Surrogate-model predictions

| Compound | Symmetry | Case | Theory | Remark | Result |
|---|---|---|---|---|---|
| α-Al2O3 | R-3c | Ba on Al's site next to Ge on Al's site | ML-estimated DFT-HSE06 | shallow levels aren't counted | (2−/4−) charge transition level below the CBM 0.1 eV |
| ferroelectric orthorhombic HfO2 | - | La dopant on a Hf site adjacent to a Sn dopant on a Hf site (LaHf–SnHf) | surrogate DFT-HSE06 | shallow levels aren't counted | (2+/+) charge transition level below the CBM 5.7 eV |